Estimates for ideal, clean interfaces

| compound | theory | remark | work of separation W_sep [J/m2] |
|---|---|---|---|
| cubic zinc sulfide (110) with a hexagonal Ti2AlC (0001) overlayer | estimated r2SCAN+rVV10 | this method failed a lab check: work of separation | 2.98 |
| rhombohedral La2GeI2 (0001) with an orthorhombic platinum dioxide (010) overlayer | estimated r2SCAN+rVV10 | - | 0.29 |
| orthorhombic cobalt monoboride (001) with a β-WP2 (010) overlayer | estimated r2SCAN+rVV10 | - | 3.85 |
| cubic barium oxide (100) with a hexagonal hafnium diboride (11-20) overlayer | estimated r2SCAN+rVV10 | this method failed a lab check: work of separation | 1.74 |